Surrogate-model predictions for known or invented materials (not simulated directly):

Within ML-r2SCAN meta-GGA, MgFeIr2 in Fm-3m is found to have a magnitude of the spin polarisation of the Fermi-level density of states of 38.7 %.